This document contains no calculations or measurements, only machine-learned estimates of what each named method would give. Some random noise has been added.

If surrogate HSE06 hybrid DFT is used for the complex formed by a scandium interstitial defect and iron replacing silicon (Sc(i)–Fe(Si)) in zinc-blende Si0.5Ge0.5 (modeled as an ordered alloy), the resulting association energy (positive if bound) for neutral defects is about 2.14 eV.
In this work, the interfacial dopant segregation energy for substitutional Bi at the junction of diplatinum silicide (ThH2 type) and SiGe(100) (remark: an idealized interface) at the surrogate r2SCAN meta-GGA level is about -0.18 eV.
Our surrogate HSE06 hybrid DFT estimate of the association energy (neutral pair from neutral constituents, positive if bound) for tungsten at an interstitial site neighboring zinc-site bismuth in zinc telluride (ZnTe) is about 0.78 eV.
Checked the surrogate r2SCAN+rVV10 impurity-modified work of separation for an overlayer of gold(111) on ζ-Fe2N-type ditungsten carbide (111) with 2.0e14 Al atoms per square centimetre at the buried interface (remark: this method has passed no lab check, and failed one on pairs that react) and got about 2.98 J m⁻².
When a Hf_{Ge}-Li_{i} pair in diamond-cubic Ge is treated with surrogate HSE06 hybrid DFT, the Eb (neutral pair from neutral constituents, > 0 is attractive) is 0.83 eV.
The bulk-to-interface segregation energy for an extra F atom between lattice sites at an interface site in the magnesium/silicon(111) stack (remark: an idealized interface), according to surrogate r2SCAN meta-GGA, is -3.9 eV.
In surrogate HSE06 hybrid DFT, the binding energy Eb (positive if bound) for neutral defects associated with a vacancy of Y next to Ru on Y's site in cubic Y2O3 (Ia-3) is 1.6 eV.
Property: relaxed separation work; system: the bismuth(0001)/monoclinic tungsten trioxide-type tungsten trioxide (-101) junction incorporating 9.7 atoms of S per square nanometre (remark: not checked against measurements); surrogate r2SCAN meta-GGA value: 0.3 J m⁻².
In surrogate r2SCAN meta-GGA, the segregation energy (dopant energy at the best interface site minus that inside the semiconductor) associated with an interstitial F atom at the interface of erbium on silicon(110) (remark: an idealized interface) is -2.4 eV.
Question: For a single Bi atom replacing Ge at the junction of Ca5Ge3 and germanium(100) (remark: an idealized interface), what is the segregation energy (energy change on moving the dopant from inside the semiconductor to its most stable interface site) in surrogate r2SCAN meta-GGA? Answer: -1.06 eV.
We consider a nearest-neighbor C_{i}–Cl_{O} pair in hexagonal La2O3 (No. 164), for which the surrogate HSE06 hybrid DFT association energy (neutral defects, positive = bound) is 3.0 eV.
Using surrogate r2SCAN meta-GGA, we find that the interface segregation energy (lowest-energy interface site minus semiconductor bulk site) for an extra Fe atom between lattice sites located at the silicon(100)/a-Lu0.8Ti0.2O1.6 boundary (remark: an idealized interface; a learned potential made the glass) is about -0.4 eV.
With the surrogate HSE06 hybrid DFT functional, the E_bind (energy released on pairing) for neutral pair from neutral constituents for a selenium dopant on an oxygen site next to nickel at an interstitial site in disilicon dinitride oxide (Cmc2_1, #36) works out to 0.5 eV.
[surrogate r2SCAN meta-GGA] The interface segregation energy for an extra Cl atom between lattice sites in the interfacial region of a-B0.9Hf0.1O1.55/silicon(100) (remark: an idealized interface; a learned potential made the glass) is -4.5 eV.
